Surrogate-model predictions for known or invented materials (not calculations):

tetragonal Sm₃Ni₂P₂C₃ (I4/mmm) / ML-r2SCAN / B0: 145 GPa
non-crystalline Si₁₅Te₆₁Se₂₄ / ML-r2SCAN+rVV10 (remark: a learned potential made the glass) / ρ: 4.8 g/cm^3
(010)-oriented monoclinic Fe₃CoGa surface (Cm) / ML-r2SCAN+rVV10 / E_vac − EF: 4.8 eV
hexagonal PbMo₃S₆ (P6̄m2) / ML-r2SCAN / unscreened plasma frequency ωp from the r²SCAN functional: 2.0 eV
orthorhombic Ca₄Ag₃Cs (Pmm2), neutral Cs vacancy (V_Cs), Cs-rich / ML-r2SCAN+rVV10 / energy of formation: 1.0 eV
Ta(111)/1L WSSe (S side down) junction / ML-r2SCAN+rVV10 / work of adhesion W_adh for rigid separation: 2.2 J/m^2
Mo2O3S (P3m1), neutral Mo vacancy, Mo-rich / ML-r2SCAN+rVV10 / energy of formation: 5.8 eV
Co–Si(110) interface, with interfacial Li / ML-r2SCAN with HSE06 band edges (remark: this method failed a lab check) / φBn: 0.5 eV
TiSi–ZnS(110) interface / ML-r2SCAN / interfacial energy: 0.4 J/m^2
non-crystalline 87TiO₂·8SiO₂·5BaO / ML-r2SCAN (remark: a learned potential made the glass) / εs: 26
rhombohedral Ba₂₄Sr₇MgO₃₂ (R3m), Mg self-interstitial (Mgᵢ), in the growth that favours it most / ML-r2SCAN with HSE06 band edges (remark: further charges may be stable) / ΔHf (EF = E_VBM + Eg/2): -1.2 eV
monoclinic V₂MoBr₁₂ (C2/m) / ML-r2SCAN+U+rVV10 / ΔEf: -0.8 eV per atom
amorphous Al39Si33Sc28 oxide / ML-HSE06 (remark: a learned potential made the glass) / estimated bandgap with tail states: 5.5 eV
(101̄0)-oriented trigonal stannic selenite surface (P3̄), from the bulk band edges / ML-r2SCAN / ionization potential (IP): 8.6 eV
In0.75Ga0.25As0.75P0.25/In0.25Al0.75As0.625Sb0.375 on InAs(001) / ML-HSE06 + SOC (remark: this method failed a lab check) / valence-band offset (In₀.₇₅Ga₀.₂₅As₀.₇₅P₀.₂₅ minus In₀.₂₅Al₀.₇₅As₀.₆₂₅Sb₀.₃₇₅): 0.0 eV
P4̄m2 InGaSb₂(001) [zincblende (100)]/F4̄3m InP(110) interface / ML-r2SCAN+rVV10 with HSE06 band edges / valence-band offset (InGaSb₂ minus InP): 1.0 eV
ZnGaAl2SnN5 (P21), (10-2) surface / ML-r2SCAN / ionization potential (IP): 5.5 eV
I4₁/amd SrCu₂O₂(100) with a P6/mmm VB₂(101̄1) overlayer / ML-r2SCAN+rVV10 with HSE06 band edges (remark: this method failed a lab check) / φBn: 1.8 eV
(011̄5)-oriented rhombohedral Hf₁₃Mo₃N₁₆ surface (R3m) / ML-r2SCAN / E_vac − EF: 3.3 eV
(110)-oriented cubic LiMg₆CoO₈ surface (Fm3̄m) / ML-r2SCAN / specific surface energy: 2.2 J/m^2
(102)-oriented tetragonal Ca₂CuAlO₃S surface (P4/nmm) / ML-r2SCAN / ionization potential (IP): 3.1 eV
non-crystalline W₀.₄₉La₀.₃₆Hf₀.₁₅O₀.₉₄₆N₀.₉₀₉ / ML-r2SCAN+rVV10 (remark: a learned potential made the glass) / ρ: 7.7 g/cm^3
P2₁/m ZrSe₃(001)/Fdd2 TiP₂S₆(100) interface / ML-r2SCAN+rVV10 with HSE06 band edges / valence-band offset (ZrSe₃ minus TiP₂S₆): 1.1 eV
non-crystalline La₀.₉₆Ca₀.₀₄O₁.₂₂₉N₀.₁₆₈ / ML-r2SCAN+rVV10 (remark: a learned potential made the glass) / Young's modulus E: 72 GPa
cubic MnCo₂Ir (Fm3̄m) / ML-r2SCAN / estimated bandgap energy: 0.0 eV
(001)-oriented tetragonal Mg₂ZnIn surface (P4/mmm) / ML-r2SCAN / E_vac − EF: 4.1 eV
largely disordered HfPt/a-ZrO₂ gate stack, with 7 interfacial O atoms per nm² / ML-r2SCAN (remark: a learned potential made the glass; this method failed a lab check) / effective work function of the metal on the dielectric: 3.8 eV
TbPd5Ge6 (Immm) / ML-r2SCAN / plasma frequency: 3.9 eV
TiThN2Te (I4mm) / ML-r2SCAN / hole effective mass: 0.4 mₑ
a-Zr₀.₇Be₀.₃O₁.₇/Ga₂AsP insulator-semiconductor interface / ML-r2SCAN with hybrid band edges (remark: a learned potential made the glass; this method failed a lab check) / conduction-band offset (Zr₀.₇Be₀.₃O₁.₇ minus Ga₂AsP): 1.4 eV
a-GaLuO₃/GaN insulator-semiconductor interface / ML-r2SCAN with hybrid band edges (remark: a learned potential made the glass; this method failed a lab check) / conduction-band offset (GaLuO₃ minus GaN): 0.9 eV
tetragonal MgAu₂S₂ (I4̄2d), S vacancy (V_S) / ML-DD-RSH-CAM (remark: further charges may be stable) / (−/0) CTL above the VBM: 2.5 eV